Estimates for ideal, clean interfaces

ML-estimated r2SCAN+rVV10 predicts that a LaCd(110) (Pm$\bar{3}$m)/TaRu(101) (P4/mmm) stack has a work of separation per unit area of 2.9 J/m2.
ML-estimated r2SCAN+rVV10 gives a PtSn$_{2}$(111) (Fm$\bar{3}$m)/VH$_{2}$(111) (Fm$\bar{3}$m) stack a work of separation per unit area of 1.1 J/m2.
ML-estimated r2SCAN+rVV10 predicts that a Sr$_{2}$ZnN$_{2}$(001) (I4/mmm)/SrCl$_{2}$(110) (Fm$\bar{3}$m) stack has a work of separation per unit area of 0.5 J/m2.
ML-estimated r2SCAN+rVV10 gives a Bi$_{2}$Ru$_{2}$O$_{7}$(100) (Fd$\bar{3}$m)/Ba$_{2}$ZrS$_{4}$(001) (I4/mmm) stack (remark: this method failed a lab check: work of separation) a work of separation per unit area of 1.2 J/m2.
ML-estimated r2SCAN+rVV10 gives a NbAu$_{2}$(11$\bar{2}$0) (P6/mmm)/Sb$_{2}$Se$_{3}$(100) (Pnma) stack (remark: this method failed a lab check: work of separation) a work of separation per unit area of 1.7 J/m2.
ML-estimated r2SCAN+rVV10 predicts that a WS$_{2}$(0001) (P6$_{3}$/mmc)/Ba$_{2}$MgWO$_{6}$(111) (Fm$\bar{3}$m) stack has a work of separation per unit area of 0.5 J/m2.
ML-estimated r2SCAN+rVV10 gives I4/mmm In(110) on R-3m Bi(0001) a work of separation per unit area of 0.5 J/m2.
ML-estimated r2SCAN+rVV10 gives I4/m Nb5Te4(110) on P4/nmm ZrSiS(001) a work of separation per unit area of 0.5 J/m2.
ML-estimated r2SCAN+rVV10 gives a MoSi$_{2}$(101) (I4/mmm)/SrF$_{2}$(110) (Fm$\bar{3}$m) stack (remark: this method failed a lab check: work of separation) a work of separation per unit area of 0.6 J/m2.
ML-estimated r2SCAN+rVV10 gives a NbSi$_{2}$(0001) (P6$_{2}$22)/HfTe$_{5}$(010) (Cmcm) stack a work of separation per unit area of 1 J/m2.
ML-estimated r2SCAN+rVV10 gives a FeCo(110) (Pm$\bar{3}$m)/RbF(100) (Fm$\bar{3}$m) stack (remark: this method failed a lab check: work of separation) a work of separation per unit area of 0.3 J/m2.
ML-estimated r2SCAN+rVV10 predicts that a Ta$_{2}$O$_{5}$(100) (C2/c)/ZrS$_{2}$(0001) (P$\bar{3}$m1) stack has a work of separation per unit area of 0.3 J/m2.
ML-estimated r2SCAN+rVV10 gives P63/mmc ZrNi3(10-11) on Fm-3m Rh(100) a work of separation per unit area of 5.3 J/m2.
ML-estimated r2SCAN+rVV10 gives an Ir$_{2}$P(110) (Fm$\bar{3}$m)/YNiSb(110) (F$\bar{4}$3m) stack (remark: this method failed a lab check: work of separation) a work of separation per unit area of 2.8 J/m2.
ML-estimated r2SCAN+rVV10 predicts that a TiN(100) (Fm$\bar{3}$m)/Ti$_{3}$AlN(110) (Pm$\bar{3}$m) stack has a work of separation per unit area of 3.6 J/m2.
ML-estimated r2SCAN+rVV10 gives a PbZrO$_{3}$(001) (Pbam)/Ba$_{2}$CaWO$_{6}$(110) (I4/m) stack a work of separation per unit area of 2.7 J/m2.
ML-estimated r2SCAN+rVV10 predicts that an Al(100) (Fm$\bar{3}$m)/RuS$_{2}$(100) (Pa$\bar{3}$) stack (remark: this method failed a lab check: work of separation) has a work of separation per unit area of 1.8 J/m2.
ML-estimated r2SCAN+rVV10 predicts that a K$_{2}$PtS$_{2}$(011) (Immm)/La$_{2}$O$_{2}$Te(101) (I4/mmm) stack has a work of separation per unit area of 0.5 J/m2.
ML-estimated r2SCAN+rVV10 gives a Fe(110) (Im$\bar{3}$m)/Ti$_{6}$Ge$_{5}$(011) (Ibam) stack a work of separation per unit area of 4 J/m2.
ML-estimated r2SCAN+rVV10 gives a NbPd$_{3}$(101) (I4/mmm)/CuI(110) (F$\bar{4}$3m) stack (remark: this method failed a lab check: work of separation) a work of separation per unit area of 1.8 J/m2.
ML-estimated r2SCAN+rVV10 predicts that a TiSi$_{2}$(010) (Cmcm)/CuI(11$\bar{2}$0) (P6$_{3}$mc) stack (remark: this method failed a lab check: work of separation) has a work of separation per unit area of 1.2 J/m2.
ML-estimated r2SCAN+rVV10 predicts that a Ca$_{4}$Sb$_{2}$O(001) (I4/mmm)/LaRhO$_{3}$(001) (Pnma) stack has a work of separation per unit area of 1.4 J/m2.
ML-estimated r2SCAN+rVV10 gives a TiAl$_{3}$(001) (I4/mmm)/ZrTe$_{3}$(001) (P2$_{1}$/m) stack a work of separation per unit area of 1.8 J/m2.
ML-estimated r2SCAN+rVV10 predicts that a ZrOS(100) (P2$_{1}$3)/Ba$_{3}$TiS$_{5}$(001) (I4/mcm) stack has a work of separation per unit area of 1.3 J/m2.
ML-estimated r2SCAN+rVV10 predicts that a Sr$_{2}$Ge(001) (Pnma)/SrCuAs(11$\bar{2}$0) (P6$_{3}$/mmc) stack has a work of separation per unit area of 1 J/m2.
ML-estimated r2SCAN+rVV10 gives I-42m Cu2WS4(001) on I-4 Cu2ZnSnS4(100) a work of separation per unit area of 0.2 J/m2.
ML-estimated r2SCAN+rVV10 gives a MgCu$_{2}$(110) (Fd$\bar{3}$m)/AuBr(001) (P4$_{2}$/ncm) stack (remark: this method failed a lab check: work of separation) a work of separation per unit area of 0.8 J/m2.
ML-estimated r2SCAN+rVV10 predicts that Sn(100) on Pd2Si(0001) (Fe2P structure) (remark: this method has passed no lab check, and failed one on pairs that react) has an interface separation energy of 2 J/m2.
ML-estimated r2SCAN+rVV10 predicts that an YGe(010) (Cmcm)/CdTe(100) (F$\bar{4}$3m) stack (remark: this method failed a lab check: work of separation) has a work of separation per unit area of 1.1 J/m2.
ML-estimated r2SCAN+rVV10 predicts that P-6m2 LiPd(10-10) on Fd-3m ZnGa2O4(100) (remark: this method failed a lab check: work of separation) has a work of separation per unit area of 2.3 J/m2.
ML-estimated r2SCAN+rVV10 predicts that a ZrIr$_{3}$(100) (Pm$\bar{3}$m)/Cr$_{5}$B$_{3}$(101) (I4/mcm) stack has a work of separation per unit area of 6 J/m2.
ML-estimated r2SCAN+rVV10 predicts that Pa-3 PdAs2(100) on P4/mmm CoPt(001) has a work of separation per unit area of 3 J/m2.